Estimates for ideal, clean interfaces

Within estimated r2SCAN+rVV10, P63/mmc Ti(0001) on Cmcm HfGe2(021) is found to have a work of separation of 3.7 J/m².

Within estimated r2SCAN+rVV10, Fe (110) on S-terminated Ti2SC (0001) (211 MAX structure) (remark: this method has passed no lab check, and failed one on pairs that react) is found to have a work of separation of 2.6 J/m².

Within estimated r2SCAN+rVV10, orthorhombic Ru4Si3 (001)/hexagonal BeO (10-10) (remark: this method failed a lab check: work of separation) is found to have a work of separation of 1 J/m².

Within estimated r2SCAN+rVV10, tetragonal Cu2HgSiTe4 (110)/cubic AlSb (110) is found to have a work of separation of 0.7 J/m².

rhombohedral Ti5Al2C3 (0001)/C15 PrPt2 (111) was studied in estimated r2SCAN+rVV10, where its work of separation equals 3.8 J/m².

Within estimated r2SCAN+rVV10, K(110) on SiO2(101) (α-cristobalite structure) (remark: this method failed a lab check: a work of adhesion's change between two substrates) is found to have a work of separation of 0.4 J/m².

Within estimated r2SCAN+rVV10, cubic CsPbF3 (110)/trigonal CaIr2P2 (10-10) is found to have a work of separation of 1 J/m².

B2 ThTe (111)/B2 NdHg (111) was studied in estimated r2SCAN+rVV10, where its work of separation equals 2.3 J/m².

Within estimated r2SCAN+rVV10, TiSi2 (111) [Fddd]/tetragonal Ta2Ni (211) is found to have a work of separation of 4.6 J/m².

Within estimated r2SCAN+rVV10, hexagonal La (0001)/face-centered cubic Rh (111) is found to have a work of separation of 4.3 J/m².

R-3m AgScO2(01-12) on Fm-3m SnTe(110) was studied in estimated r2SCAN+rVV10, where its work of separation equals 0.5 J/m².

P63/mmc NiAs(10-10) on R-3 CaSnF6(01-12) was studied in estimated r2SCAN+rVV10 (remark: this method failed a lab check: work of separation), where its work of separation equals 0.3 J/m².